Neither calculated nor measured, every value below is a machine-learned model's estimate of what the named method would find. Some random noise has been added.

The ML-estimated HSE06 neutral complex binding energy for a single Nb atom replacing Si and the C_i defect side by side in hafnon, HfSiO4 is 4.2 eV.
For ZnTe with a single F atom replacing Te sitting right next to Hf substituting for Zn (remark: all defects neutral), we find the ML-estimated HSE06 defect-pair binding energy to be 1.2 eV.
In the case of Na on the In sublattice as a nearest neighbour of an interstitial Co atom in crystalline InGaZnO4, with Ga and Zn ordered in rows, the complex binding energy (sum of the two neutral formation energies minus that of the neutral pair) from ML-estimated HSE06 is 4.6 eV.
As for an extra C atom between lattice sites and Cu substituting for Ga in adjacent positions in the GaSb (F-43m) lattice (remark: all defects neutral), the defect-defect binding energy with ML-estimated HSE06 comes out at 1.53 eV.
In ML-estimated HSE06, the pair stabilization energy (energy saved by combining two neutral defects into a neutral complex) associated with the nearest-neighbour pair of an extra Pd atom on the monolayer and one Cr atom adsorbed on the sheet in monolayer WSe2 is about 1.2 eV.
As for the S-on-O substitution paired with one Br atom in place of a host O atom at nearest-neighbour distance in wurtzite ZnO, the neutral-pair binding energy (positive when the pair is more stable than its separate neutral parts) with ML-estimated HSE06 comes out at -0.8 eV.
The ML-estimated HSE06 defect-pair binding energy for F at an interstitial site paired with a single N interstitial at nearest-neighbour distance in zinc-blende AlAs (remark: all defects neutral) is 1.35 eV.
Result for Cu2O (Pn-3m) containing C substituting for Cu and the Ag interstitial as nearest neighbours, ML-estimated HSE06 level, neutral-state binding energy: 1.5 eV.
The entry for substitutional Se on the O site directly beside one Cl atom in an interstitial position in rutile SnO2 records the ML-estimated HSE06 neutral-pair binding energy as 1.4 eV.
With exchange and correlation described by ML-estimated HSE06, the binding energy (separated minus paired, all defects neutral) for zircon, ZrSiO4 containing a single S atom replacing O and Ca substituting for Si as nearest neighbours is 2.90 eV.
ML-estimated HSE06 puts the binding energy for one Fe atom in place of a host Zn atom with a single Cl interstitial as its nearest neighbour in zinc-blende ZnTe (remark: all defects neutral) at 2.89 eV.
This section concerns a vacant P site and a single Cl interstitial in adjacent positions in the zinc-blende GaP lattice, whose neutral complex binding energy in ML-estimated HSE06 is 5.8 eV.
